ML estimates for materials that may not exist (not first-principles results):

[ML-r²SCAN+rVV10] tetragonal TaAsS (P4/nmm): B_0 = 136 GPa
[ML-r²SCAN+rVV10 with HSE06 band edges] Ag2ZnSiTe4 (I-42m), Ag on Zn's site, in the growth that favours it most (remark: further charges may be stable): midgap formation energy = -0.12 eV
[ML-r2SCAN] tetragonal Na2SrTa2O7 (I4/mmm): effective mass of holes = 2.95 mₑ
[ML-r²SCAN+rVV10] Sb (R-3m), dilute Cr solute: heat of solution ΔH_sol from the pure element = 1.01 eV
[ML-r2SCAN] trigonal Pt3Zn2Al (P-3m1), (01-13) surface plane: E_vac − E_F = 4.92 eV
[ML-r2SCAN] cubic Ag4Ir4O13 (F-43m), neutral vacant oxygen site, O-rich: energy of formation = 0.45 eV
[ML-r2SCAN] orthorhombic Ca2C3 (Aea2): B_0 = 75 GPa
[ML-r²SCAN+rVV10 with HSE06 band edges] monoclinic GeS2 (P2_1/c), antisite germanium on the sulfur sublattice (remark: further charges may be stable): charge-state transition level (0/−1) referenced to the VBM = 2.40 eV